Estimated by a model fitted to DFT

ML-r²SCAN+rVV10 predicts that Hf3AlN(001) on top of BAs(110) (remark: this method failed a lab check: work of separation) has an interface separation energy of 2.36 J/m^2.
ML-r²SCAN+rVV10 gives As2Te3(001) on top of RbHoSe2(0001) an interface separation energy of 0.31 J/m^2.
ML-r²SCAN+rVV10 predicts that Au(111)/LiF(110) (remark: this method failed a lab check: a work of adhesion's change between two substrates) has a work of interfacial separation per unit area of 0.45 J/m^2.
ML-r²SCAN+rVV10 predicts that Pm-3m NiAl(110) on Fm-3m KF(100) (remark: this method failed a lab check: work of separation) has an interface separation energy of 0.4 J/m^2.